These calculated values have been blurred a little, so none is exact.

For reference, the approximate r2SCAN with HSE06 band edges ΦBn for silicon (001) contacted by titanium monosilicide, with segregated Zn (remark: this method failed its lab check) is 0.73 eV.
We consider zinc oxide (000-1) contacted by PdSn4 (remark: this method failed its lab check), for which the approximate r2SCAN with HSE06 band edges ΦBn is 0.41 eV.
The ΦBn that approximate r2SCAN+rVV10 with HSE06 band edges assigns to platinum (111) in contact with hafnium oxide (101) (tetragonal zirconia type) is 3.17 eV.
The approximate r2SCAN with HSE06 band edges value of the ΦBn for ScZn on 4H-SiC(000-1) (remark: this method failed its lab check) is 1.42 eV.
